Estimates, from a fitted model

# ML-estimated modulus of elasticity [gigapascals]; ML-estimated bulk modulus [GPa]; ML-estimated total thermal conductivity [W/(m K)]; ML-estimated Knoop hardness [GPa]
Hf2Ti8H6C11S6: 160 99 8.3 8.7
HfTiMoCrZrC5: 410 250 10.2 23.5
H2SrTe2: 21 17.7 2.23 1.11
Ba3Hf2S7: 80 69 0.96 3.05
Hf0.22Ti0.78: 110 102 16.7 2.77
Co9La2P7Zn3: 210 146 3.62 8.0
C2Ru: 410 318 67 24.8
Zr0.77Y0.23O1.926: 220 169 2.21 11.9